# Learned estimates of DFT results (not calculations)

amorphous Ta37Sb34Mg29 oxide was studied in ML-r²SCAN (remark: a learned potential made the glass), where its formation energy per atom equals -2.56 eV/atom. amorphous Ti35Si33Mg32 oxynitride with 36% N was studied in ML-r²SCAN (remark: a learned potential made the glass), where its formation energy per atom equals -2.27 eV/atom. amorphous silicon magnesium titanium oxynitride (Mg/(Si+Mg+Ti) = 0.23, Ti/(Si+Mg+Ti) = 0.2, N/(N+O) = 0.21) was studied in ML-r²SCAN (remark: a learned potential made the glass), where its formation energy per atom equals -2.53 eV/atom. amorphous Ta60Si22Mg13Y5 oxynitride with 24% N was studied in ML-r²SCAN (remark: a learned potential made the glass), where its formation energy per atom equals -2.46 eV/atom. Within ML-r²SCAN, amorphous Si75La25 oxynitride with 36% N (remark: a learned potential made the glass) is found to have a formation energy per atom of -2.40 eV/atom. Within ML-r²SCAN, a-Al0.56Ta0.3Si0.11Sr0.03O1.84 (remark: a learned potential made the glass) is found to have a formation energy per atom of -3.05 eV/atom. amorphous As16Sb11Se59Te14 was studied in ML-r²SCAN+D3 (remark: a learned potential made the glass), where its formation energy per atom equals -0.02 eV/atom. Within ML-r²SCAN, amorphous Si78Al12Y10 oxynitride with 36% N (remark: a learned potential made the glass) is found to have a formation energy per atom of -2.26 eV/atom. Within ML-r²SCAN+D3, a-S0.66Ge0.22Si0.12 (remark: a learned potential made the glass) is found to have a formation energy per atom of -0.40 eV/atom. a-Se0.35S0.34As0.24Ga0.07 was studied in ML-r²SCAN+D3 (remark: a learned potential made the glass), where its formation energy per atom equals -0.10 eV/atom. Within ML-r²SCAN+D3, a-S0.53Ge0.47 (remark: a learned potential made the glass) is found to have a formation energy per atom of -0.20 eV/atom. a-Mg0.73Te0.17Sr0.1O1.17 was studied in ML-r²SCAN (remark: a learned potential made the glass), where its formation energy per atom equals -2.59 eV/atom. a-Te0.72Ge0.15S0.13 was studied in ML-r²SCAN+D3 (remark: a learned potential made the glass), where its formation energy per atom equals 0.03 eV/atom. Within ML-r²SCAN+D3, a-Se0.82Sb0.1As0.08 (remark: a learned potential made the glass) is found to have a formation energy per atom of 0.03 eV/atom. amorphous As83Al17 oxide was studied in ML-r²SCAN (remark: a learned potential made the glass), where its formation energy per atom equals -2.03 eV/atom. a-As0.38Te0.38Ge0.24 was studied in ML-r²SCAN+D3 (remark: a learned potential made the glass), where its formation energy per atom equals 0.09 eV/atom.